Q: What does an ML model of a dielectric-dependent hybrid + spin-orbit coupling give for NaSbO₃/Ba₀.₅Sr₀.₅TiO₃, pseudomorphic on CaZr₀.₅Ge₀.₅O₃(001) (remark: this method failed a lab check)?
A: The VBM of NaSbO₃ relative to Ba₀.₅Sr₀.₅TiO₃ is -1.23 eV.

Q: What does ML-r2SCAN give for C₂Nd₂Re in Pnma?
A: The intrinsic resistivity at 300 K is 72 uOhm cm.

Task: estimate the ML-r²SCAN+rVV10 with HSE06 band edges result for the Pnma Ca₂SiO₄ (010)/P2₁3 FeSi (110) interface.
Answer: VBM of Ca₂SiO₄ relative to FeSi -2.99 eV

Q: What does ML-r2SCAN give for CIn₂MgSi₃Y₄ in I-4m2?
A: The formation energy per atom is -0.59 eV per atom.

Task: estimate the ML-r2SCAN result for AlGaO₁₀Tl₂V₂(201) surface in P4/mmm (from the bulk band edges).
Answer: ionisation energy 6.68 eV

Q: What does ML-r2SCAN give for SSn₂Te(101) surface in P2₁/m?
A: The surface formation energy is 0.16 J/m².

Q: What does ML-r²SCAN+D3 give for a-As₃₀Ge₄₃Se₂₇ (remark: a learned potential made the glass)?
A: The per-atom formation energy is -0.01 eV per atom.

Task: estimate the ML-HSE06 + spin-orbit coupling result for Zn₀.₅₆₂₅Cd₀.₄₃₇₅S₀.₅₆₂₅Te₀.₄₃₇₅/GaAs, pseudomorphic on InP(001) (remark: this method failed a lab check).
Answer: CBM of GaAs relative to Zn₀.₅₆₂₅Cd₀.₄₃₇₅S₀.₅₆₂₅Te₀.₄₃₇₅ -0.29 eV